Formula & Theory & Remark & Young's modulus [GPa] \\
\hline
melt-quenched amorphous silicon strontium zirconium phosphorus oxide (Si0.41Sr0.28Zr0.2P0.11O1.775) & ML-r2SCAN+rVV10 & a learned potential made the glass & 68 \\
melt-quenched amorphous S-Te-As (47 at.% Te and 4 at.% As, balance S) & ML-r2SCAN+rVV10 & a learned potential made the glass & 16.2 \\
amorphous Ni70Pb30 oxide & ML-r2SCAN+rVV10 & a learned potential made the glass & 52.2 \\
amorphous Fe76W19Si5 & ML-r2SCAN meta-GGA & a learned potential made the glass; the modulus is about 15% above a fully relaxed glass's & 164 \\
amorphous Ta70Nb17Ni8Sr5 oxide & ML-r2SCAN+rVV10 & a learned potential made the glass & 86 \\
melt-quenched amorphous As-Bi-Si (27 at.% Bi and 10 at.% Si, balance As) & ML-r2SCAN+rVV10 & a learned potential made the glass & 32.3 \\
a-Co-Fe-Ta-Nb (21 at.% Fe, 19 at.% Ta and 10 at.% Nb, balance Co) & ML-r2SCAN meta-GGA & a learned potential made the glass; the modulus is about 15% above a fully relaxed glass's & 159 \\
amorphous La77B23 oxide & ML-r2SCAN+rVV10 & a learned potential made the glass & 76 \\
amorphous Ta48La42Hf10 oxide & ML-r2SCAN+rVV10 & a learned potential made the glass & 90 \\
amorphous Al72Si18Zr10 oxynitride with 73% N & ML-r2SCAN+rVV10 & a learned potential made the glass & 207 \\
amorphous La51Ge27Te22 & ML-r2SCAN+rVV10 & a learned potential made the glass & 46.4 \\
amorphous Sc57Zr43 oxynitride with 50% N & ML-r2SCAN+rVV10 & a learned potential made the glass & 148 \\
amorphous Ta82Sr18 oxynitride with 12% N & ML-r2SCAN+rVV10 & a learned potential made the glass & 92 \\
a-Ni-Co-P (33 at.% Co and 18 at.% P, balance Ni) & ML-r2SCAN meta-GGA & a learned potential made the glass; the modulus is about 15% above a fully relaxed glass's & 134 \\
amorphous Hf56H44 oxide & ML-r2SCAN+rVV10 & a learned potential made the glass & 124 \\
amorphous Hf43Ge41Ir16 oxide & ML-r2SCAN+rVV10 & a learned potential made the glass & 95 \\
melt-quenched amorphous silicon barium oxide (Si0.92Ba0.08O1.92) & ML-r2SCAN+rVV10 & a learned potential made the glass & 62 \\
amorphous Se22W17Te61 & ML-r2SCAN+rVV10 & a learned potential made the glass & 23.0 \\
melt-quenched amorphous Si0.529B0.176N0.294:H (15 at.% H, 2.479 g/cm3) & ML-r2SCAN+rVV10 & a learned potential made the glass & 148 \\
amorphous Si43In38S19 oxide & ML-r2SCAN+rVV10 & a learned potential made the glass & 67 \\
melt-quenched amorphous bismuth boron zinc oxide (Bi0.6B0.22Zn0.18O1.41) & ML-r2SCAN+rVV10 & a learned potential made the glass & 48.5 \\
melt-quenched amorphous tin germanium indium zinc oxide (Sn0.56Ge0.26In0.12Zn0.06O1.88) & ML-r2SCAN+rVV10 & a learned potential made the glass & 109 \\
melt-quenched amorphous BAlON (21.2 at.% B, 21.2 at.% Al, 45.5 at.% O and 12.1 at.% N) & ML-r2SCAN+rVV10 & a learned potential made the glass & 114 \\
melt-quenched amorphous zirconium yttrium hafnium titanium oxide (Zr0.58Y0.18Hf0.16Ti0.08O1.91) & ML-r2SCAN+rVV10 & a learned potential made the glass & 136 \\
amorphous In49Ga26Zn25 oxide & ML-r2SCAN+rVV10 & a learned potential made the glass & 105 \\
melt-quenched amorphous Hf-Ti-O (cation ratio Hf:Ti = 74:26) & ML-r2SCAN+rVV10 & a learned potential made the glass & 145 \\
amorphous C25Hf11N53Si11 at 2.765 g/cm³ & ML-r2SCAN+rVV10 & a learned potential made the glass & 213 \\
melt-quenched amorphous Te-As-Si (19 at.% As and 8 at.% Si, balance Te) & ML-r2SCAN+rVV10 & a learned potential made the glass & 18.5 \\
amorphous Zr68Mg32 oxynitride with 37% N & ML-r2SCAN+rVV10 & a learned potential made the glass & 140 \\
a-Cu-Ta-Hf-Ti (25 at.% Ta, 19 at.% Hf and 13 at.% Ti, balance Cu) & ML-r2SCAN meta-GGA & a learned potential made the glass; the modulus is about 15% above a fully relaxed glass's & 104 \\
melt-quenched amorphous hafnium niobium tantalum aluminum oxide (Hf0.52Nb0.27Ta0.12Al0.09O2.15) & ML-r2SCAN+rVV10 & a learned potential made the glass & 118 \\
amorphous In62Ge7S31 & ML-r2SCAN+rVV10 & a learned potential made the glass & 41.8 \\